Machine-learning estimates, not calculations

At the surrogate HSE06 level, Ba on the Si sublattice immediately neighbouring Zr on the Si sublattice in β-Si3N4 [P63/m] (remark: shallow levels aren't counted) shows a transition level below conduction band (+2/+1) of 5.67 eV.
At the ML-estimated HSE06 level, P on Si's site next to interstitial Li in α-quartz SiO2 (remark: shallow levels aren't counted) shows a transition level below conduction band (0/-2) of 0.19 eV.
According to surrogate HSE06, a complex of a Lu_Hf substitution and substitutional Sn on the Hf sublattice in monoclinic HfO2 (remark: shallow levels aren't counted) has a depth of the 0/-1 level below the CBM of 5.11 eV.
According to estimated HSE06, the Be_i defect paired with interstitial N at nearest-neighbour distance in wurtzite GaN [P63mc] (remark: shallow levels aren't counted) has an energy of the +3/+2 transition below the conduction band bottom of 3.06 eV.
According to estimated HSE06, a complex of C substituting for O and an O_Zr substitution in monoclinic ZrO2 [P21/c] (remark: shallow levels aren't counted) has a ε(0/-2) measured down from the conduction band edge of 1.19 eV.
According to surrogate HSE06, a complex of cadmium substituting for aluminum and tin substituting for aluminum in α-Al2O3 [R-3c] (remark: shallow levels aren't counted) has a transition level below conduction band (0/-2) of 1.88 eV.